Within ML-r2SCAN, neutral Va_{Cu} in tetragonal CuTmTe₂ (I4̄2d, no. 122) (Cu-rich conditions) is found to have an E_f of 0.00 eV.
Neutral Va_{Th} in hexagonal TiTh (P6₃/mmc, no. 194) (Th-rich conditions) was studied in ML-r2SCAN, where its E_f equals 2.45 eV.
Neutral Va_{Co} in orthorhombic BiCo₂In (Pmma, no. 51) (Co-rich conditions) was studied in ML-r2SCAN, where its E_f equals 0.13 eV.
Neutral Va_{O} in tetragonal Ca₂ZrTiO₆ (P4mm, no. 99) (O-rich conditions) was studied in ML-r2SCAN, where its E_f equals 5.74 eV.
Neutral Va_{Mn} in hexagonal Mn₂Zn₆Ge₃ (P6̄2m, no. 189) (Mn-rich conditions) was studied in ML-r2SCAN, where its E_f equals 0.45 eV.
A neutral Te vacancy in RbTi6Te8 (P-3) (Te-rich) was studied in ML-r²SCAN+rVV10, where its E_f equals 3.47 eV.
Within ML-r2SCAN, neutral Va_{Au} in cubic Ca₃Y₄Al₇Sn₃Au₆ (F4̄3m, no. 216) (Au-rich conditions) is found to have an E_f of 2.05 eV.
A neutral O vacancy in Eu2Ir2O7 (Pnnm) (O-rich) was studied in ML-r2SCAN, where its E_f equals 2.96 eV.
Neutral Va_{Ce} in triclinic CeZr₃O₈ (P1̄, no. 2) (Ce-rich conditions) was studied in ML-r2SCAN, where its E_f equals 14.83 eV.
Neutral Va_{Y} in cubic Y₂Ga₆B (Fm3̄m, no. 225) (Y-rich conditions) was studied in ML-r2SCAN, where its E_f equals 2.79 eV.
Within ML-r2SCAN, neutral Va_{N} in orthorhombic Mg₂Nb₃N₅ (Cmc2₁, no. 36) (N-rich conditions) is found to have an E_f of 3.04 eV.
Neutral Va_{Te} in tetragonal Mg₂ZnCdTe₄ (P4̄2m, no. 111) (Te-rich conditions) was studied in ML-r²SCAN+rVV10, where its E_f equals 3.19 eV.
A neutral In vacancy in InVO4 (Cmcm) (In-rich) was studied in ML-r2SCAN, where its E_f equals 9.98 eV.
Neutral Va_{Ga} in tetragonal MgGaAlSe₄ (I4̄, no. 82) (Ga-rich conditions) was studied in ML-r2SCAN, where its E_f equals 4.59 eV.
Within ML-r2SCAN, neutral Va_{Ir} in orthorhombic Mn₅Ga₃Fe₁₅GeIr₂₄ (Pmm2, no. 25) (Ir-rich conditions) is found to have an E_f of 0.66 eV.
Neutral Va_{O} in orthorhombic KAsWO₆ (Imma, no. 74) (O-rich conditions) was studied in ML-HSE06, where its E_f equals 2.71 eV.
Within ML-r2SCAN, neutral Va_{Y} in tetragonal Y₅PtAu₂ (P4̄2₁m, no. 113) (Y-rich conditions) is found to have an E_f of 1.76 eV.
Within ML-r²SCAN+U, a neutral Ba vacancy in BaMg4O9 (P2/c) (Ba-rich) is found to have an E_f of 9.21 eV.
A neutral Zn vacancy in La2MgZn5 (Cmcm) (Zn-rich) was studied in ML-r2SCAN, where its E_f equals 0.87 eV.
Within ML-r2SCAN, neutral Va_{La} in cubic La₃CBi (Pm3̄m, no. 221) (La-rich conditions) is found to have an E_f of 0.95 eV.
A neutral O vacancy in Y3Tl14In7O36 (Pm) (O-rich) was studied in ML-r2SCAN, where its E_f equals 1.33 eV.
A neutral Ag vacancy in Ag3Ga2InSe6 (I-4) (Ag-rich) was studied in ML-r2SCAN, where its E_f equals 0.60 eV.
Within ML-r2SCAN, neutral Va_{Ca} in hexagonal CaPd₅ (P6/mmm, no. 191) (Ca-rich conditions) is found to have an E_f of 4.93 eV.
Neutral Va_{Ag} in monoclinic TlAgMgCdS₄ (P2₁/c, no. 14) (Ag-rich conditions) was studied in ML-r2SCAN, where its E_f equals 1.34 eV.